Neural-network predictions (not simulated directly).

ML-r2SCAN run on Ga1 Gd1 Ge2 Mn7 (space group I-4m2, tetragonal) finished: formation energy = -0.25 eV per atom
ML-r2SCAN run on Ag7 Al21 K1 (space group F-43m, cubic) finished: formation energy = 0.00 eV per atom
ML-r2SCAN+rVV10 run on B6 Ba3 Ge2 O16 (space group P-1, triclinic) finished: formation energy = -2.73 eV per atom
ML-r2SCAN run on Ag1 Ga2 In1 La1 (space group I-4m2, tetragonal) finished: formation energy = -0.54 eV per atom